ML estimates (not simulated directly):

ML-HSE run on MnHf2O4 (I4_1/a), (110) surface plane, from the bulk band edges finished: ionization potential (IP) = 3.9 eV
ML-r²SCAN+rVV10 with HSE06 band edges run on P6_3/mmc YCuO2(11-20) covered by Fm-3m SnTe(100), lattice match 2 finished: VBM of the film relative to the substrate = 2.0 eV
ML-r²SCAN+rVV10 run on TlAlF4 (P21/c) finished: hole effective mass = 3.0 m₀
ML-r²SCAN run on Fe2Mn3Pt2 (Cmmm) finished: intraband plasma frequency = 3.7 eV
ML-r²SCAN run on Zn3Co on amorphous HfO2 with 7 O/nm² between them (remark: a learned potential made the glass) finished: work of separation with slabs frozen at the interface geometry = 3.1 J/m2
ML-r²SCAN+rVV10 run on amorphous Zn0.61K0.25Sn0.14O1.02 (remark: a learned potential made the glass) finished: Young's modulus of elasticity = 66 GPa
ML-r²SCAN run on niobium metal (Nb), dilute Sb solute finished: ΔH_sol (elemental solute reference) = -1.1 eV
ML-HSE run on SrBaMgSbAs (Cmc21) finished: electronic contribution to the dielectric constant = 8
ML-r²SCAN run on CsLi4MgH7 (P6_3mc), at a temperature of 300 K finished: lattice contribution to thermal conductivity in the isotopically pure limit = 3.1 W/mK
ML-r²SCAN+rVV10 run on Rb2PH (Pnma), (111) surface plane finished: ionization potential (IP) = 2.1 eV
ML-r²SCAN with HSE06's shift run on amorphous Sr79Mo21 oxynitride with 27% N (remark: a learned potential made the glass; this method failed a lab check) finished: predicted Tauc gap = 3.3 eV
ML-r²SCAN+rVV10 run on R-3m Bi(01-15)/I4/m Nb5Te4(100) interface, lattice match 3 (remark: this method failed a lab check) finished: work per unit area to separate the interface into two free surfaces = 0.4 J/m2